PaAs3F20 datasheet
ML-estimated enthalpy of formation from the elements (typ.): -2.54 eV/atom